Rough figures, taken from calculations and perturbed at random

Formula; Case; Method; Energy barrier for diffusion (excluding formation) (along [0 1 0]) [eV]
InGaZnO4; S in interstitial configuration, q = +2, ordered crystalline; approximate HSE06; 1.68